# Machine-learning estimates for materials that may not exist (not simulated directly)

With an ML model of a learned potential, we obtain for a-Si61Se20Te19 a density of 3.61 g cm⁻³.
With an ML model of the study of adsorption in HSE06+D4 (starting from r2SCAN's structures), we obtain for the (001) face of tetragonal BaCo2P2 [I4/mmm, no. 139] an energy change on hydrogen adsorption using the HSE06 hybrid functional with Grimme's D4 dispersion of -0.29 eV.
Calculations on the (0001) face of rhombohedral CaY2Sb2(PO4)6 [R-3, no. 148] (from the bulk band edges) with ML-HSE06 yield a VBM depth below vacuum of 8.96 eV.
With ML-r2SCAN+rVV10, we obtain for the (110) face of tetragonal Pb3SeS2 [I4/mmm, no. 139] (from the bulk band edges) a VBM depth below vacuum of 4.41 eV.
Calculations on triclinic Cu6TiSi2S9 [P1, no. 1] with ML-r²SCAN yield a CBM effective mass of 4.7 m0.
Calculations on the (110) face of cubic lanthanum monogermanide (LaGe) [Pm-3m, no. 221] with ML-r²SCAN yield a surface energy γ of 0.67 J m-2.
Calculations on the dilute limit of Po doping in cubic scandium (Sc) [Im-3m, no. 229] with ML-r²SCAN yield a solution enthalpy referenced to the pure solute element of -1.13 eV.
With ML-r2SCAN+rVV10, we obtain for a-TeO2-PbO-TiO2 (molar ratio 48:29:23) (remark: a learned potential made the glass) an energy of formation ΔEf of -1.71 eV atom⁻¹.
With ML-r2SCAN+rVV10, we obtain for a-Al2O3-Sc2O3-SiO2 (molar ratio 41.9:19.4:38.7) (remark: a learned potential made the glass) a Young's modulus of 118 GPa.
Calculations on Cu migration by the interstitial mechanism in LaCuO2 [R-3m] (charge: 1, path: the easiest) with ML-HSE06 on a learned potential's paths yield an activation barrier for hopping of 0.54 eV.
With ML-r2SCAN with HSE06 band edges, we obtain for sulfur on the hydrogen site in orthorhombic NaB2H12N [Cmcm, no. 63] (growth conditions giving the lowest defect formation energy) (remark: further charges may be stable) a ΔHf (EF = E_VBM + Eg/2) of 1.95 eV.
Calculations on orthorhombic La6Al2CdSe13 [Cmc2_1, no. 36] with ML-r²SCAN yield a r2SCAN high-frequency relative permittivity of 7.12.
Calculations on the dilute limit of Sb doping in hexagonal lanthanum (La) [P6_3/mmc, no. 194] with ML-r²SCAN yield a solution enthalpy referenced to the pure solute element of -2.39 eV.
Calculations on In migration by the interstitial mechanism in Co3InB [Pm-3m] (path: the easiest) with ML-r2SCAN on a learned potential's paths yield an activation barrier for hopping of 0.59 eV.
Calculations on monoclinic PbCd24Be7O32 [Cm, no. 8] with ML-HSE06 yield an estimated band gap of 1.03 eV.
With ML-r²SCAN, we obtain for tetragonal TiAlSb [I4/mmm, no. 139] an intraband plasma frequency of 3.50 eV.
Calculations on the In0.4375Ga0.5625As0.1875P0.8125/AlP0.4375As0.5625 interface (substrate: Al0.25Ga0.75P(001)) with ML-HSE06+SOC (remark: this method failed a lab check) yield a valence band offset Ev(In0.4375Ga0.5625As0.1875P0.8125) − Ev(AlAs0.5625P0.4375) of 0.49 eV.
Calculations on the iridium–zinc anti-site defect pair in orthorhombic Na3ZnCrIr2Au [Amm2, no. 38] (charge: 0) with ML-r²SCAN yield an energy required to interchange two atoms on nearby lattice sites of 0.70 eV.
Calculations on monolayer phosphorene on Cu(110) with ML-r2SCAN+rVV10 yield an unrelaxed work of separation W_sep of 1.67 J m-2.
With ML-r2SCAN+rVV10, we obtain for CuAu(101) on HfC(001) (rock salt structure) (remark: this method failed a lab check) an interfacial cleavage energy of 2.22 J m-2.
Calculations on tetragonal MgPdSe2 [P-4m2, no. 115] with ML-r2SCAN+rVV10 yield a shear modulus of 13.0 GPa.
With ML-r²SCAN, we obtain for orthorhombic barium selenate (BaSeO4) [Pnma, no. 62] an E_form of -1.85 eV atom⁻¹.
Calculations on the (0001) face of hexagonal niobium arsenide (NbAs) [P-6m2, no. 187] with ML-r²SCAN yield a work function Φ of 5.18 eV.
With ML-r2SCAN+rVV10 with HSE06 band edges, we obtain for a rhombohedral PtTe(0001) contact on monoclinic Ga2S3(010) (remark: this method failed a lab check) a barrier height ΦBn of 1.84 eV.
Calculations on trigonal AlTlCaCl6 [P-31c, no. 163] with ML-r2SCAN+rVV10 yield an E_form of -2.04 eV atom⁻¹.
Calculations on Tb0.9Mn0.1O1.45 on top of 4H-SiC with ML-r2SCAN with hybrid band edges (remark: a learned potential made the glass; this method failed a lab check; 4f levels left out) yield a conduction band offset Ec(Tb0.9Mn0.1O1.45) − Ec(4H-SiC) of -0.16 eV.
Calculations on amorphous Bi53Al40Si7 oxide with ML-r2SCAN+rVV10 (remark: a learned potential made the glass) yield a density of 6.52 g cm⁻³.
Calculations on triclinic Ti3O5F [P-1, no. 2] with ML-r2SCAN+U and HSE06 yield an electronic contribution to the dielectric constant of 5.40.
Calculations on MgSiN2(100) covered by Os(0001) with ML-r2SCAN+rVV10 with HSE06 band edges yield a barrier height ΦBn of 3.30 eV.
With ML-r²SCAN, we obtain for the dilute limit of Al doping in omega-phase titanium a solution enthalpy referenced to the pure solute element of -0.91 eV.
Calculations on orthorhombic Ti2Ta2O9 [Cmmm, no. 65] with ML-r²SCAN yield a hole mass of 2.04 m0.
With ML-HSE06, we obtain for rhombohedral Sr24Bi15SbO64 [R3m, no. 160] an estimated band gap of 2.73 eV.